Calculated results with some random noise added

Within approximate HSE06, the As-on-Si substitution next to N at an interstitial site in diamond cubic Si is found to have a pair binding energy (As_Si(+1) + N_i(-1) → As_Si–N_i(0)) of 0.77 eV.
Substitutional Al on the Zn sublattice next to Mg substituting for Zn in wurtzite ZnO was studied in approximate HSE06, where its binding energy (positive if they attract) (between neutral defects) equals 0.07 eV.
The C vacancy and O on the C sublattice side by side in 3C-SiC (F-43m) was studied in approximate HSE06, where its binding energy for O_C(+2) + v_C(+1) → O_C–v_C(+3) equals -0.07 eV.
Sulfur on the oxygen site paired with tin replacing a silicon atom in quartz (SiO2) (P3221) was studied in approximate HSE06, where its energy gain upon S_O(+1) + Sn_Si(0) → S_O–Sn_Si(+1) equals 0.37 eV.
F on O's site next to a vacancy of O in ferroelectric orthorhombic HfO2 was studied in approximate HSE06, where its complex binding energy, F_O(+1) + v_O(+2) → F_O–v_O(+3) equals -0.3 eV.
A vacant Ga site directly beside O occupying one N site in wurtzite GaN was studied in approximate HSE06, where its binding energy when E_F lies at the conduction band's bottom equals 2.61 eV.
Within approximate HSE06, a complex of carbon substituting for aluminum and a V_Al vacancy in alpha-Al2O3 (remark: v_Al can rearrange into a lower defect) is found to have a binding energy of the complex formed via C_Al(+1) + v_Al(-1) → C_Al–v_Al(0) of 1.52 eV.
Within approximate HSE06, one Y atom in place of a host Zr atom with Ge substituting for Zr as its nearest neighbour in monoclinic ZrO2 is found to have a binding energy (positive if they attract) (Ge_Zr(0) + Y_Zr(-1) → Ge_Zr–Y_Zr(-1)) of 0.41 eV.